Estimates, from a fitted model

Columns: ML-estimated thermal expansion coefficient [10⁻⁶ K⁻¹]; ML-estimated enthalpy of formation from the elements [eV/atom]
PbReO4, 16 -1.6
Mg14Ti5O24, 10 -3.2
Lu0.2Ho0.8, 10 -0.10
CeErO3, 10 -3.9
RbN5Cl6, 41 -0.24
LiSmO2, 14 -3.2
Cs4SiBr2O3, 31 -2.3
Zr6N5 (space group C2/m, monoclinic), 7.3 -1.8